Estimates, from a fitted model

For each compound: ML-estimated band-gap energy [eV]; ML-estimated melting temperature [K]
BPdSbO6 | 1.85 1301
Ga2CuO4 | 2.66 1599
In4.2Ga1.8Te10Sn | 1.02 912
IrSi3As2.25Sb0.75 | 1.05 1387
InGaC3S2Cl5 | 3.59 490
Mg2Ge0.54Si0.46 (Fm-3m) | 0.74 1341
Tl6WO12 | 2.24 1245
Fe6P3O16 | 1.81 1503
CsK1.7Rb0.3HoP2O8 | 6.97 1557
Pb0.01Sr0.49TaO3 | 3.67 2178
Ti0.85V0.15O2 | 2.19 1920
ZnIn0.4Ga0.6AlTe4 | 1.76 1181
Cs5ZrP3Se12 | 1.95 1001
LaGeTe3 | 0.78 1219
FeTeSe4 | 0.94 841
CaO0.95N0.05 | 5.77 2771
TlCl0.98N0.02 | 3.27 632
Mn0.2Fe1.8O3 | 2.03 1693
CoCu2O6P2 | 2.79 1103
SrCl2O6 | 7.41 626
BaSrGeO4 | 5.19 1928
Pt0.96Mo0.04H8N2F6 | 3.58 441
HfTe0.2S1.8 | 1.11 1728
Ge0.75Sn0.25F2 (P212121) | 4.58 467